Surrogate-model predictions

estimated r2SCAN+rVV10 gives a trigonal BaMg2P2(0001)/SiC(100) [F-43m] junction a work of separation W_sep of 2.39 J/m2.

estimated r2SCAN+rVV10 gives I4/mmm Ba4As2O(001) on P63mc AlN(10-10) a work of separation W_sep of 1.6 J/m2.

estimated r2SCAN+rVV10 predicts that an orthorhombic V2B3(010)/cubic Al(110) junction has a work of separation W_sep of 3.86 J/m2.

estimated r2SCAN+rVV10 predicts that a monoclinic Pb2O3(100)/monoclinic HfSe3(001) junction has a work of separation W_sep of 0.36 J/m2.

estimated r2SCAN+rVV10 predicts that a hexagonal YGa2(11-20)/orthorhombic TaVO5(010) junction (remark: this method failed a lab check: work of separation) has a work of separation W_sep of 1.51 J/m2.

estimated r2SCAN+rVV10 gives an orthorhombic LaYO3(001)/monoclinic NdSe2(100) junction a work of separation W_sep of 1.15 J/m2.

estimated r2SCAN+rVV10 gives Pnma BaSi2O5(100) on Fm-3m Na2O(111) a work of separation W_sep of 0.59 J/m2.

estimated r2SCAN+rVV10 gives an orthorhombic Li3PO4(110)/orthorhombic SrSi6N8(110) junction a work of separation W_sep of 1.58 J/m2.

estimated r2SCAN+rVV10 predicts that a cubic Cu15Si4(110)/rhombohedral Bi(01-12) junction has a work of separation W_sep of 1.63 J/m2.

estimated r2SCAN+rVV10 predicts that Fm-3m HoS(100) on R-3m KBiS2(10-14) (remark: this method failed a lab check: work of separation) has a work of separation W_sep of 0.84 J/m2.

estimated r2SCAN+rVV10 predicts that an orthorhombic Ru4Si3(001)/cubic TiRe(110) junction has a work of separation W_sep of 4.85 J/m2.

estimated r2SCAN+rVV10 predicts that a tetragonal VNi3(101)/cubic SrTl(110) junction has a work of separation W_sep of 2.83 J/m2.

estimated r2SCAN+rVV10 predicts that a cubic RuAl(100)/cubic ScRh3(110) junction has a work of separation W_sep of 4.62 J/m2.

estimated r2SCAN+rVV10 predicts that a cubic Yb(100)/orthorhombic NdScO3(100) junction (remark: this method failed a lab check: work of separation) has a work of separation W_sep of 1.39 J/m2.

estimated r2SCAN+rVV10 gives a cubic Fe(110)/monoclinic ZrS3(001) junction (remark: this method failed a lab check: work of separation) a work of separation W_sep of 2.34 J/m2.

estimated r2SCAN+rVV10 gives P-6m2 MoC(11-20) on Pm-3m ZrIr3(110) a work of separation W_sep of 5.1 J/m2.

estimated r2SCAN+rVV10 predicts that a hexagonal TaB2(10-11)/cubic Ag(111) junction has a work of separation W_sep of 2.04 J/m2.

estimated r2SCAN+rVV10 gives a film of Ir(111) on sinoite-structured Si2N2O(010) (remark: this method failed its lab check) a work of separation W_sep of 2.32 J/m2.

estimated r2SCAN+rVV10 gives a hexagonal MoC(10-10)/cubic Na3OCl(100) junction (remark: this method failed a lab check: work of separation) a work of separation W_sep of 1.61 J/m2.

estimated r2SCAN+rVV10 gives C2/m CoGe(110) on Fm-3m LaH2(111) a work of separation W_sep of 2.18 J/m2.

estimated r2SCAN+rVV10 gives a tetragonal AlGaAs2(100) [zincblende (110)]/cubic GaP(110) junction a work of separation W_sep of 2.09 J/m2.

estimated r2SCAN+rVV10 predicts that a hexagonal NbB2(10-11)/cubic FeRh(110) junction has a work of separation W_sep of 4.09 J/m2.

estimated r2SCAN+rVV10 gives a cubic TaRuSb(110)/cubic Bi2Sn2O7(110) junction a work of separation W_sep of 1.87 J/m2.

estimated r2SCAN+rVV10 gives a cubic Ag(100)/monoclinic Nb6C5(11-1) junction a work of separation W_sep of 2.37 J/m2.